1. Bi2Co4Ba3 [C2/m]: ML-r²SCAN cohesive energy with SOC 3.4 eV per atom
2. Au3PdY2Ge4 [P-4m2]: ML-r²SCAN cohesive energy with SOC 4.4 eV per atom
3. MnIr2Y3 [Cmmm]: ML-r²SCAN cohesive energy with SOC 5.3 eV per atom
4. Sn4CuV [I4/mcm]: ML-r²SCAN cohesive energy with SOC 3.4 eV per atom
5. Pt2Co3Al3Sc6 [P2_1/m]: ML-r²SCAN cohesive energy with SOC 4.9 eV per atom
6. Sc3Hf2Bi3 [P63/mcm]: ML-r²SCAN cohesive energy with SOC 4.2 eV per atom
7. AgLuBaSe3 [Cmcm]: ML-r2SCAN+rVV10 cohesive energy with SOC 4.7 eV per atom
8. Ba2Mg17 [R-3m]: ML-r²SCAN cohesive energy with SOC 1.8 eV per atom
9. In4Pt3PdLa2 [P-4m2]: ML-r²SCAN cohesive energy with SOC 4.5 eV per atom
10. Cs9Fr3I4Br8 [Pbcn]: ML-r2SCAN+rVV10 cohesive energy with SOC 2.9 eV per atom
11. SrCaAg2Sb2 [P-3m1]: ML-r2SCAN+rVV10 cohesive energy with SOC 3.5 eV per atom
12. LuY6Te2Se3 [C2/m]: ML-r2SCAN+rVV10 cohesive energy with SOC 5.2 eV per atom
13. K2CaHf2Se6 [C2/m]: ML-r2SCAN+rVV10 cohesive energy with SOC 4.7 eV per atom
14. Zn9Mg2Sc3 [Immm]: ML-r²SCAN cohesive energy with SOC 2.3 eV per atom
15. W5V2Ti [I4/mmm]: ML-r²SCAN cohesive energy with SOC 6.5 eV per atom
16. Ga2Mg5 [Ibam]: ML-r²SCAN cohesive energy with SOC 2.1 eV per atom